Machine-learning estimates, not calculations

Calculations on the CuAl (11$\bar{2}$)/silicon carbide (110) (F$\bar{4}$3m) interface with ML-r2SCAN+rVV10 (remark: this method failed a lab check: work of separation) yield a work of separation of 2.81 J/m2.
With ML-r2SCAN+rVV10, we obtain for the zirconium silicate (100)/calcium cyanamide (01$\bar{1}$2) interface a work of separation of 0.81 J/m2.
With ML-r2SCAN+rVV10, we obtain for the Ta$_2$AlC (0001)/barium antimonate (10$\bar{1}$2) interface (remark: this method failed a lab check: work of separation) a work of separation of 2.74 J/m2.
Calculations on the Cu$_2$HgSiTe$_4$ (001)/potassium chloride (100) interface with ML-r2SCAN+rVV10 yield a work of separation of 0.27 J/m2.
Calculations on the beryllium (0001)/YRh$_2$ (111) interface with ML-r2SCAN+rVV10 yield a work of separation of 3.12 J/m2.
With ML-r2SCAN+rVV10, we obtain for Fm-3m HgF2(100) on P-3m1 AgScSe2(10-12) a work of separation of 1.43 J/m2.
With ML-r2SCAN+rVV10, we obtain for P63/mmc Lu(0001) on P-3m1 SnS2(0001) (remark: this method failed a lab check: work of separation) a work of separation of 4.45 J/m2.
With ML-r2SCAN+rVV10, we obtain for Pnnm CrB4(100) on Im-3m Ta(110) a work of separation of 7.72 J/m2.
With ML-r2SCAN+rVV10, we obtain for the cubic hafnium oxide (110)/germanium (110) interface a work of separation of 1.17 J/m2.
With ML-r2SCAN+rVV10, we obtain for the titanium diantimonide (110)/hexagonal niobium nitride (10$\bar{1}$0) interface a work of separation of 2.02 J/m2.
With ML-r2SCAN+rVV10, we obtain for the gallium arsenide (111)A/lanthanum niobate (22$\bar{1}$) interface a work of separation of 0.81 J/m2.
Calculations on the lithium (110)/Ba$_3$In$_2$O$_6$ (001) interface with ML-r2SCAN+rVV10 (remark: this method failed a lab check: work of separation) yield a work of separation of 1.06 J/m2.
With ML-r2SCAN+rVV10, we obtain for the Ta$_3$AlC$_2$ (0001)/TaNi$_3$ (010) interface a work of separation of 5.43 J/m2.
With ML-r2SCAN+rVV10, we obtain for the silver (111)/barium telluride (100) interface (remark: this method failed a lab check: work of separation) a work of separation of 0.74 J/m2.
Calculations on the platinum digermanide (101)/LaMg$_3$ (111) interface with ML-r2SCAN+rVV10 yield a work of separation of 2.58 J/m2.
With ML-r2SCAN+rVV10, we obtain for the FeNi$_3$ (100)/LiPb (10$\bar{1}$1) interface a work of separation of 2.62 J/m2.
With ML-r2SCAN+rVV10, we obtain for the lutetium monosulfide (100)/titanium nitride (100) interface a work of separation of 1.05 J/m2.
Calculations on Pm-3n W(111) on P-3m1 TiSe2(0001) with ML-r2SCAN+rVV10 yield a work of separation of 2.57 J/m2.
With ML-r2SCAN+rVV10, we obtain for Re(0001) on YB2(10−11) (aluminium diboride structure) (remark: this method has passed no lab check, and failed one on pairs that react) a work of separation of 3.91 J/m2.
With ML-r2SCAN+rVV10, we obtain for Im-3m V(110) on R-3m KPrO2(10-14) (remark: this method failed a lab check: work of separation) a work of separation of 1 J/m2.
Calculations on the MgAg (111)/Na$_2$HgO$_2$ (001) interface with ML-r2SCAN+rVV10 (remark: this method failed a lab check: work of separation) yield a work of separation of 0.97 J/m2.
Calculations on I4/mcm Mo2B(101) on P3121 Te(10-10) with ML-r2SCAN+rVV10 (remark: this method failed a lab check: work of separation) yield a work of separation of 2.85 J/m2.
With ML-r2SCAN+rVV10, we obtain for the tetrairon nitride (111)/zinc hexafluorostannate (11$\bar{2}$0) interface (remark: this method failed a lab check: work of separation) a work of separation of 1.46 J/m2.
Calculations on the ruthenium diboride (110)/silicon (110) interface with ML-r2SCAN+rVV10 (remark: this method failed a lab check: work of separation) yield a work of separation of 3.23 J/m2.
Calculations on the LaCu$_2$ (0001)/terbium monotelluride (100) interface with ML-r2SCAN+rVV10 yield a work of separation of 1.43 J/m2.
With ML-r2SCAN+rVV10, we obtain for the V$_8$N (100)/barium stannate (100) interface (remark: this method failed a lab check: work of separation) a work of separation of 3.68 J/m2.
Calculations on the palladium (110)/RbHoS$_2$ (0001) interface with ML-r2SCAN+rVV10 (remark: this method failed a lab check: work of separation) yield a work of separation of 0.52 J/m2.
With ML-r2SCAN+rVV10, we obtain for the rubidium bromide (100)/aluminum fluoride (10$\bar{1}$4) interface a work of separation of 0.3 J/m2.
Calculations on Pnnm CrB4(101) on Pnma PtGe(001) with ML-r2SCAN+rVV10 yield a work of separation of 2.37 J/m2.
Calculations on the tungsten mononitride (0001)/MgPdF$_6$ (0001) interface with ML-r2SCAN+rVV10 (remark: this method failed a lab check: work of separation) yield a work of separation of 4.66 J/m2.
With ML-r2SCAN+rVV10, we obtain for the TiTc (100)/BaMoO$_3$ (111) interface a work of separation of 3.61 J/m2.
With ML-r2SCAN+rVV10, we obtain for P-6m2 WC(11-20) on P42/mnm TiO2(110) (remark: this method failed a lab check: work of separation) a work of separation of 2.02 J/m2.